# Neural-network predictions for real and hypothetical materials (not calculations)

interface of SrHf0.25Sn0.75O3 with Sr0.5Pb0.5HfO3, coherently strained to (001)-oriented YLuO3; an ML model of a dielectric-dependent hybrid + SOC (remark: this method failed a lab check); valence band offset Ev(SrHf0.25Sn0.75O3) − Ev(Sr0.5Pb0.5HfO3) -1.36 eV
GdZn6SrGe4Te15 (P3); ML-r²SCAN+rVV10; estimated energy band gap 0.27 eV
Ca10In25Ni2Ag3 (Cmcm); ML-DFT-r2SCAN; modulus of rigidity 28.3 GPa
AsMg2Ga3N6 (Cm); ML-r²SCAN, quasi-harmonic to first order; αV/3 at 300 K (r2SCAN) 4.3 ×10⁻⁶ K⁻¹